Bi₂CuLuO₆ (space group No. 8) / ML-r2SCAN+U shifted to the HSE06 gap / direct-transition absorption onset at α = 10 × 10⁴ cm⁻¹: 1.81 eV
AlGa₄Co₁₂Ge₅ (space group No. 164) / ML-r2SCAN meta-GGA / spin polarization of the current: 64 %
Zn(C₂SbF₃)₂(BiF₆)₂ (space group No. 14) / ML-r2SCAN+rVV10 / ΔE(VB1–VB2): 0.002 eV
TiTa3Pt8 (space group P3m1) / ML-r2SCAN meta-GGA / CIELAB lightness: 78.2